ML-r²SCAN gives V and B on each other's sites in Ba4V4Bi3BO20 (space group P-1) (charge: 0) a site-exchange energy for two neighboring atoms of 1.7 eV. ML-r²SCAN predicts that the copper–vanadium anti-site defect pair in V2CuAu3 (space group P3m1) (charge: 0) has a site-exchange energy for two neighboring atoms of 0.1 eV. ML-r²SCAN predicts that Ir and Al on each other's sites in Zr2Ir2Al (space group Immm) (charge: 0) has a site-exchange energy for two neighboring atoms of 1.7 eV. ML-r²SCAN predicts that the aluminum–tin anti-site defect pair in Ba3Al2Sn2 (space group Immm) (charge: 0) has a site-exchange energy for two neighboring atoms of 0.6 eV. ML-r²SCAN gives the bismuth–palladium anti-site defect pair in Bi4PdTe3 (space group R3m) (charge: 0) a site-exchange energy for two neighboring atoms of 0.7 eV. ML-r²SCAN gives the palladium–selenium anti-site defect pair in palladium diselenide (space group P4_2/mnm) (charge: 0) a site-exchange energy for two neighboring atoms of 1.9 eV. ML-r²SCAN gives the cobalt–zirconium anti-site defect pair in Co2ZrGe (space group Fm-3m) (charge: 0) a site-exchange energy for two neighboring atoms of 2.7 eV. ML-r²SCAN predicts that the manganese–titanium anti-site defect pair in TiMnGe (space group P-62m) (charge: 0) has a site-exchange energy for two neighboring atoms of 1.2 eV. ML-r²SCAN gives the neodymium–scandium anti-site defect pair in NdScSi (space group I4/mmm) (charge: 0) a site-exchange energy for two neighboring atoms of 1.5 eV. ML-r²SCAN gives the chromium–vanadium anti-site defect pair in Zr2V3Cr10Ga5 (space group Fm-3m) (charge: 0) a site-exchange energy for two neighboring atoms of 0.1 eV. ML-r2SCAN+U predicts that the calcium–titanium anti-site defect pair in CaTi4O8 (space group P-1) (charge: 0) has a site-exchange energy for two neighboring atoms of 1.8 eV. ML-r²SCAN predicts that the titanium–zinc anti-site defect pair in zinc metatitanate (space group Ima2) (charge: 0) has a site-exchange energy for two neighboring atoms of 0.4 eV. ML-r2SCAN+rVV10 predicts that Al and Zr on each other's sites in CuAlZrS4 (space group P4122) (charge: 0) has a site-exchange energy for two neighboring atoms of 0.3 eV. ML-r²SCAN predicts that the palladium–sulfur anti-site defect pair in Pd7S4 (space group P2_12_12) (charge: 0) has a site-exchange energy for two neighboring atoms of 2.2 eV. ML-r2SCAN+rVV10 predicts that the selenium–yttrium anti-site defect pair in yttrium monoselenide (space group Fm-3m) (charge: 0) has a site-exchange energy for two neighboring atoms of 8.5 eV. ML-r²SCAN gives Ag and Te on each other's sites in AgTe2 (space group Pa-3) (charge: 0) a site-exchange energy for two neighboring atoms of 1.3 eV. ML-r²SCAN predicts that the tin–zirconium anti-site defect pair in Zr5Sn4 (space group P6_3/mcm) (charge: 0) has a site-exchange energy for two neighboring atoms of 3.1 eV. ML-r²SCAN gives the calcium–titanium anti-site defect pair in Ca6TiO8 (space group Fm-3m) (charge: 0) a site-exchange energy for two neighboring atoms of 2.1 eV. ML-r²SCAN predicts that the scandium–ruthenium anti-site defect pair in Sc5Ru4Si4 (space group I4/m) (charge: 0) has a site-exchange energy for two neighboring atoms of 2.1 eV. ML-r²SCAN gives the phosphorus–tellurium anti-site defect pair in Cu3PTe4 (space group Pmn2_1) (charge: 0) a site-exchange energy for two neighboring atoms of 1.1 eV. ML-r²SCAN predicts that the germanium–strontium anti-site defect pair in SrGeN2 (space group Pna2_1) (charge: 0) has a site-exchange energy for two neighboring atoms of 5.3 eV. ML-r²SCAN gives the ruthenium–cobalt anti-site defect pair in Co3RuO6 (space group R-3) (charge: 0) a site-exchange energy for two neighboring atoms of 0.7 eV. ML-r²SCAN gives the germanium–tin anti-site defect pair in ordered TaSn0.5Ge0.5AuC (space group I-43m) (charge: 0) a site-exchange energy for two neighboring atoms of -0.1 eV. ML-r²SCAN gives Hf and Cd on each other's sites in SrCdHf7O16 (space group R3) (charge: 0) a site-exchange energy for two neighboring atoms of 0.5 eV.